Estimated by a model fitted to DFT

{"formula": "wurtzite BeO", "sg": "P63mc", "case": "N on O's site next to W on Be's site", "xc": "ML-estimated HSE06", "remark": "shallow levels aren't counted", "+3/+2 thermodynamic level (from VBM) [eV]": 0.19}